Surrogate-model predictions

compound & method & remark & work of separation [J m⁻²] \\
\hline
CsCl-type TbZn(110)/cubic AuZn(110) interface & estimated r2SCAN+rVV10 & - & 2.47 \\
δ-Ni$_{2}$Si(100)/cubic GaP(111)B interface & estimated r2SCAN+rVV10 & this method failed a lab check: work of separation & 2.89 \\
cubic LuS(100)/tetragonal Ba$_{3}$SiO$_{5}$(001) interface & estimated r2SCAN+rVV10 & this method failed a lab check: work of separation & 1.05 \\
orthorhombic Pt$_{2}$Ge$_{3}$(201)/cubic YN(100) interface & estimated r2SCAN+rVV10 & this method failed a lab check: work of separation & 1.64 \\
rutile RuO$_{2}$(101)/rock-salt PaN(100) interface & estimated r2SCAN+rVV10 & - & 4.57 \\
tetragonal AlGaAs$_{2}$(100) [zincblende (110)]/scheelite-type SrZnF$_{4}$(001) interface & estimated r2SCAN+rVV10 & - & 1.21 \\
cubic ZrRh$_{3}$(100)/orthorhombic Cr$_{3}$C$_{2}$(001) interface & estimated r2SCAN+rVV10 & - & 5.47 \\
P63/mmc Mg(0001) on Pnnm OsAs2(010) & estimated r2SCAN+rVV10 & this method failed a lab check: work of separation & 2.05 \\
Pnma NiGe(001) on P-1 HfZrO4(101) [baddeleyite (-101)] & estimated r2SCAN+rVV10 & this method failed a lab check: work of separation & 1.32 \\
monoclinic Ni$_{3}$Sn$_{4}$(001)/rock-salt TbAs(100) interface & estimated r2SCAN+rVV10 & - & 1.33 \\
Amm2 La4O4Se3(100) on Pnma LaAsTe(001) & estimated r2SCAN+rVV10 & - & 0.72 \\
ferroelectric orthorhombic ZrO$_{2}$(100)/spinel MgSc$_{2}$S$_{4}$(100) interface & estimated r2SCAN+rVV10 & - & 1.53 \\